{"compound": "Ag1 Ge1 In1 Te4", "space_group": "I-4", "system": "Mg substituting for In", "method": "ML-HSE", "remark": "further charges may be stable", "(0/−1) acceptor level above the valence band [eV]": 0.02}
{"compound": "non-crystalline Al2O3/La2O3-doped HfO2 (16.9 mol% Al2O3 and 3.6 mol% La2O3)", "method": "ML-r²SCAN+rVV10", "remark": "a learned potential made the glass", "formation energy E_f [eV atom⁻¹]": -3.62}